Machine-learning estimates, not calculations

A nearest-neighbor pair of a sodium atom at an interstitial site and a copper atom at an interstitial site in zinc-blende GaAs was studied in ML-HSE06 (remark: shallow levels aren't counted), where its transition level below conduction band (+2/0) equals 0.37 eV.

Within estimated HSE06, substitutional Fe on the Si site and Fe occupying one Si site on neighbouring sites in hafnon, HfSiO4 (remark: shallow levels aren't counted) is found to have a transition level below conduction band (+1/0) of 6.22 eV.

Within surrogate HSE06, an extra H atom between lattice sites immediately neighbouring Ba on the Al sublattice in sapphire (Al2O3) (remark: shallow levels aren't counted) is found to have a charge transition level (+1/0) below the conduction band minimum of 6.95 eV.

La on Hf's site next to interstitial Na in monoclinic HfO2 [P21/c] was studied in ML-HSE06 (remark: shallow levels aren't counted), where its +1/0 transition level relative to the CBM (downward) equals 5.1 eV.

Se on As's site next to interstitial Li in zinc-blende BAs was studied in surrogate HSE06 (remark: shallow levels aren't counted), where its transition level below conduction band (+2/0) equals 0.75 eV.

Within ML-predicted HSE06, a complex of As at a C site and interstitial Na in diamond (remark: shallow levels aren't counted) is found to have a +1/0 level below the conduction band minimum of 1.25 eV.

Cu on Ga's site next to interstitial F in wurtzite GaN was studied in ML-HSE06 (remark: shallow levels aren't counted), where its charge transition level (-1/-2) below the conduction band minimum equals 1.51 eV.

Within ML-predicted HSE06, the 1NN complex of one Ag atom in place of a host Ga atom with the Al-on-Ga substitution in zinc-blende GaSb (remark: shallow levels aren't counted) is found to have a transition level below conduction band (-1/-2) of 0.45 eV.

Within ML-HSE06, a missing O atom beside substitutional Ni on the Zn sublattice in wurtzite ZnO [P63mc] (remark: shallow levels aren't counted) is found to have a transition level below conduction band (+2/0) of 0.8 eV.

Within ML-estimated HSE06, fluorine replacing an oxygen atom paired with a niobium atom occupying a silicon site in zircon, ZrSiO4 (remark: shallow levels aren't counted) is found to have a ε(-1/-2) measured down from the conduction band edge of 0.6 eV.

Within estimated HSE06, Ge on Ce's site next to K on Ce's site in ceria (CeO2) (remark: shallow levels aren't counted) is found to have a distance of the +1/0 level below the conduction band of 2.81 eV.

The Sc_Si substitutional defect and interstitial F on neighbouring sites in α-quartz SiO2 was studied in ML-HSE06 (remark: shallow levels aren't counted), where its energy of the +1/0 transition below the conduction band bottom equals 7.4 eV.